formula; symmetry; functional; reflectance below the gap
orthorhombic Ge4O9Ra; Pna21; ML-HSE06; 0.077